formula, space group, method, single-crystal elastic constant C33 [GPa]
tetragonal Al8 Fe3 Mo1 Ti12, P4/mmm, ML-r²SCAN, 178